Approximate values from a learned model for materials that may not exist.

crystal  symmetry  method  remark  result
ordered GaSb0.5P0.5(1 0 0) surface  Pna21  an ML model of the study of adsorption in HSE06+D4 (starting from r²SCAN+rVV10's structures)  -  adsorption energy of O by HSE06+D4 0.74 eV
amorphous Sn44In43Sb13 oxide  -  ML-r²SCAN+rVV10  a learned potential made the glass  Young's modulus 115 GPa